Nb₂SnBaO₈ [No. 12] | ML-r2SCAN | hole mass 2.93 m_e
Ge₂₀H₈O₆ [No. 109] | ML-r2SCAN+rVV10 | hole mass 0.46 m_e
UCsBS₄ [No. 11] | ML-r2SCAN | hole mass 6.0 m_e
BiTeP2N3O17 [C2] | ML-r2SCAN+rVV10 | hole mass 8.0 m_e
V3Cu4O5F15 [Pbca] | ML-r2SCAN+U | hole mass 17.0 m_e
InGa3Te3S [R-3m] | ML-r2SCAN+rVV10 | hole mass 0.36 m_e
LiBaScF6 [P312] | ML-r2SCAN | hole mass 11.1 m_e
C₂₀H₁₀Bi₂O₁₈ [No. 2] | ML-r2SCAN+rVV10 | hole mass 5.2 m_e